Approximate values from a learned model for possibly hypothetical materials (not first-principles results):

F-43m AlAs(110) on Pm-3m Mg3NF3(100), fit 2; ML-r2SCAN+rVV10 with HSE06 band edges; valence offset (film less substrate): 2.2 eV
GdRu2SiC (Cmcm), (100) surface; ML-r2SCAN; work function: 4.0 eV